Estimates, from a fitted model

For each compound: ML-estimated ΔH_f [eV/atom]; ML-estimated thermal conductivity [W/(m K)]; ML-estimated Young's modulus [GPa]; ML-estimated Debye temperature [kelvins]
PrOF [R-3m] -4.15 5.1 157 390
SmHg -0.60 13.1 65 170
potassium hexachloroniobate(IV) (K$_{2}$NbCl$_{6}$) -1.91 0.80 18.1 180
Au$_{0.12}$Pd$_{0.88}$Te$_{2}$ -0.28 14.8 72 210
Sc$_{3.1}$Ge$_{0.1}$F$_{0.9}$ -1.41 2.54 104 400
Ge3Au 0.04 19.2 76 220
Ta$_{3}$Cl$_{7}$ [Cmce] -1.39 3.10 45.0 190
Na3Hf3Sn3N7 -0.90 3.59 133 340
Y$_{3}$Pt$_{5}$ -1.06 12.4 173 260
Nb$_{3}$F$_{7}$ -2.87 2.71 90 350
lanthanum gadolinium oxide (LaGdO$_{3}$) -3.78 2.12 165 380
Te2F -0.83 2.04 39.1 180
BaGaNO$_{5}$ -1.76 1.83 66 330
LiSrN -0.60 3.42 76 370
InAu$_{2}$ -0.16 42.4 70 160
Pt$_{3}$Eu [P6$_{3}$/mmc] -0.76 13.3 154 220
Fe$_{1.9}$Ru$_{0.1}$O$_{3}$ -1.68 9.1 217 570
AlCu$_{2}$ -0.21 123 137 380
Ir$_{4}$Cl$_{8}$O$_{9}$ -0.54 7.7 54 230
Al$_{3}$S -0.44 27.9 93 450
LiAs3 -0.27 3.84 42.1 260
Mo0.8Pt2.2 [Immm] -0.23 33.1 336 330
Y3Pt4 -1.17 10.7 110 220
platinum(II) bromide (PtBr$_{2}$) [P-3m1] -0.33 4.09 23.7 120
Pt$_{2}$P -0.44 28.7 102 200
KPt$_{3}$ -0.15 25.4 142 220
Mo$_{2}$As -0.18 12.6 218 370
Co$_{3}$B$_{2}$ -0.27 20.5 289 590
Zn$_{3}$In$_{2}$ [R-3m] -0.02 63 57 210
CrSeO$_{5}$ -1.29 5.3 97 420
Er4Cr2O9 -3.44 3.64 220 460
Tl(KSe)$_{2}$ -0.96 0.75 23.9 150